Approximate values from a learned model for known or invented materials (not first-principles results).

We ran ML-r²SCAN+U and HSE06 on cobalt ludwigite (Co$_{3}$O$_{5}$B) and found that its static permittivity is 8.7. When monoclinic AlMgLi$_{4}$Sb$_{3}$ in No. 8 is calculated with ML-DD-RSH-CAM with spin-orbit coupling, the predicted band gap is 1.09 eV. We ran ML-r²SCAN0 on Ni3SiO5 in Fmm2 and found that its electronic permittivity is 3.63. When Hf2Zr6AsP3Pt4 in R3m is calculated with ML-r2SCAN, the plasma frequency is 2.25 eV. When dilute-limit Cr incorporation in cubic tin in No. 229 is calculated with ML-r2SCAN, the heat of solution from its element is 0.85 eV. When Re2GePd2O12 in Pm-3m is calculated with ML-r²SCANh (remark: without LO-TO splitting), the top optical phonon is 978 cm-1. When SrRhPdAs2 in I-4m2 is calculated with ML-r2SCAN, the energy of formation is -0.80 eV/atom. We ran ML-r2SCAN on orthorhombic zinc chromate in No. 63 and found that its electronic permittivity is 4.45. When monoclinic SnIn$_{2}$Se$_{4}$(010) in No. 12 is calculated with ML-r²SCAN+rVV10, the ionization energy is 5.07 eV. When monoclinic Ag$_{24}$As$_{7}$PS$_{32}$ in No. 8 is calculated with ML-r²SCAN+rVV10, the energy of formation is -0.13 eV/atom. When hexagonal Pa$_{2}$Sc$_{4}$RbCsS$_{8}$ in No. 187 is calculated with ML-r2SCAN, the energy of formation is -1.91 eV/atom. When $\mathrm{V_{C}}^{×}$ in tetragonal Co$_{4}$Tm$_{3}$B$_{6}$C$_{2}$ in No. 127 (C-rich) is calculated with ML-r2SCAN, the defect formation energy is 0.84 eV. When the HfGa$_{3}$/N-terminated diamond(001) interface is calculated with ML-r²SCAN with HSE06 band edges (remark: this method failed a lab check), the electron barrier is 3.19 eV. When $\mathrm{Al_{Zr}}$ in orthorhombic BZO in No. 20 (in the growth that favours it most) is calculated with ML-r²SCAN with HSE06 band edges (remark: further charges may be stable), the formation energy with Fermi level in mid gap is 0.45 eV. We ran ML-r²SCAN with HSE06's shift on amorphous Si-Ca-Mg-B-O-N (cation ratio Si:Ca:Mg:B = 41:32:17:10, N/(N+O) = 0.05) (remark: a learned potential made the glass; this method failed a lab check) and found that its predicted Tauc gap is 5.94 eV. We ran ML-HSE06 + SOC on In0.4375Ga0.5625As/ZnSe on GaAs(110) (remark: this method failed a lab check) and found that its hole barrier from the first layer into the second is 1.16 eV. When orthorhombic SrRbB$_{3}$O$_{6}$ in No. 20 is calculated with ML-r2SCAN, the energy of formation is -2.73 eV/atom. We ran ML-r²SCAN+rVV10 on Pd(111)/rock salt-type NbC(001) (remark: this method failed a lab check) and found that its work of separation is 3.15 J/m². We ran ML-HSE06 on Ca4SrO5 in R-3m and found that its predicted band gap is 5.04 eV. We ran ML-r2SCAN on orthorhombic BWO(110) in No. 41 and found that its surface energy is 0.71 J/m2. When InAl2GeO6 in R-3 is calculated with ML-HSE06, the electronic permittivity is 3.46. We ran ML-r2SCAN on tetragonal ZrLa$_{2}$N$_{2}$S$_{2}$ in No. 139 and found that its electronic permittivity by r2SCAN is 8.5. When rhombohedral Hf$_{2}$ScBaN$_{4}$ in No. 166 is calculated with ML-r2SCAN, the energy of formation is -1.79 eV/atom. When triclinic IrCu$_{4}$Zn$_{10}$VSc in No. 2 is calculated with ML-r2SCAN, the shear modulus is 53 GPa.